Note: every value here is a machine-learned estimate of the named method's result; none was calculated or measured. Some random noise has been added.

ML-estimated r2SCAN | a single S atom replacing Ge at an interface site in the Pt2Ge (Fe2P type)/Ge(001) stack (remark: an idealized interface) | solute segregation energy (energy with the dopant at its preferred interface site less that with it in the semiconductor) | -2.5 eV
Density functional theory with ML-estimated HSE06 puts the pairing energy (isolated neutral defects minus neutral pair, positive if bound) for substitutional P on the As site adjacent to an extra Mo atom between lattice sites in In0.5Ga0.5As, with In and Ga in alternate (001) planes (the real alloy is mostly random) at 0.16 eV.
If you need the interfacial dopant segregation energy for a single N atom replacing Si sitting between the HfH2 film and the Si(001) surface (remark: an idealized interface), ML-estimated r2SCAN gives about -2.8 eV.
When a single H atom replacing Si and substitutional In on the Ge site in adjacent positions in the SiGe, ordered as zinc blende (the real alloy is random) lattice is treated with ML-estimated HSE06, the defect binding energy (pair and separate parts all uncharged, positive means bound) is 1.58 eV.
When the Li_i defect next to the Sc_i defect in crystalline InGaZnO4, with Ga and Zn ordered in rows is treated with ML-estimated HSE06, the pair binding energy (neutral charge states, negative if unbound) is 0.2 eV.
For a system consisting of Bi occupying one Si site at the interface that Si(001) forms with WC (WC type) (remark: an idealized interface), the ML-estimated r2SCAN minimum segregation energy (interface minus semiconductor interior, at the most favourable site) is -1.0 eV.
The defect binding energy (pair and separate parts all uncharged, positive means bound) that ML-estimated HSE06 assigns to a single O atom replacing S and As on the S sublattice side by side in monolayer MoS2 is 0.42 eV.
Checked the ML-estimated r2SCAN+rVV10 relaxed separation energy per unit area for an interface holding an amount of Cl equivalent to 2.33 ML between Sb(0001) and V-ended SrVO3(001) (cubic perovskite structure) (remark: this method has passed no lab check, and failed one on pairs that react) and got about 1.4 J/m2.
Turning to Cu(111) in contact with B-ended CuAl2-type Mo2B(001) across an interface containing Cl at a dose of 1.2e15 cm^-2 (remark: not checked against measurements), the ML-estimated r2SCAN work of separation (relaxed separated slabs minus the joined interface, per unit area, with the impurity on its preferred side) amounts to 1.4 J/m².
Within ML-estimated r2SCAN, the work of separation (relaxed separated slabs minus the joined interface, per unit area, with the impurity on its preferred side) for a film of Pd(111) on Ta2C(01-12) (anti-CdI2 structure) with 1.3e15 atoms/cm² of H at the interface (remark: not checked against measurements) comes to 3.0 J/m².
ML-estimated r2SCAN | the Re(0001)/MoC(10-10) (tungsten carbide structure) boundary decorated with N impurities at 8.6e14 cm⁻² (remark: not checked against measurements) | separation energy per unit area (after relaxation, impurity kept on the side that minimizes the energy) | 2.0 J/m²
For the segregation energy (negative when the best interface site is more stable than a site inside the semiconductor) for Be at a site normally held by Si at the interface that Si(001) forms with Zn (remark: an idealized interface), the ML-estimated r2SCAN value is -2.1 eV.
Here the neutral-pair binding energy for the defect formed when the O monovacancy captures an extra Nb atom between lattice sites in MgO (Fm-3m) is given by ML-estimated HSE06 as 3.9 eV.
